Estimates for ideal, clean interfaces

Q: What does ML-estimated r2SCAN+rVV10 give for hexagonal SrPd5 (0001)/hexagonal NbB2 (0001)?
A: The ideal work of separation is 5.31 J m⁻².

Q: What does ML-estimated r2SCAN+rVV10 give for Pm-3m PrMg(100) on P63/mmc LaSeF(10-10) (remark: this method failed a lab check: work of separation)?
A: The ideal work of separation is 1.34 J m⁻².

Q: What does ML-estimated r2SCAN+rVV10 give for Fm-3m AgBr(100) on Fm-3m Li2Se(110)?
A: The ideal work of separation is 0.73 J m⁻².

Q: What does ML-estimated r2SCAN+rVV10 give for Pm-3m ScPt3(110) on P-6m2 NbN(10-10)?
A: The ideal work of separation is 2.82 J m⁻².